Estimated by a model fitted to DFT

Cu(110) on a HfSi(210) substrate by surrogate r2SCAN+rVV10 -> work of separation (WoS) 2.77 J m-2
Pmmn Cu3Al(100) on P63/mmc Cd(10-10) by surrogate r2SCAN+rVV10 -> work of separation (WoS) 1.87 J m-2
Ti3AlN(110) on a RbH(110) substrate by surrogate r2SCAN+rVV10 (remark: this method failed a lab check: work of separation) -> work of separation (WoS) 1.41 J m-2
GaAs(100) on a Sr3P4(100) substrate by surrogate r2SCAN+rVV10 -> work of separation (WoS) 1.83 J m-2
MoSi2(101) with an Os(0001) overlayer by surrogate r2SCAN+rVV10 (remark: this method has passed no lab check, and failed one on pairs that react) -> interfacial cleavage energy 4.75 J m-2
BaNb4O6(001) on a TaN(11-20) (P-62m) substrate by surrogate r2SCAN+rVV10 -> work of separation (WoS) 1.9 J m-2
Pnnm Bi2O2S(021) on P3121 Te(10-10) by surrogate r2SCAN+rVV10 -> work of separation (WoS) 0.3 J m-2
RhTe(10-10) on a V2AlC(0001) substrate by surrogate r2SCAN+rVV10 -> work of separation (WoS) 3.62 J m-2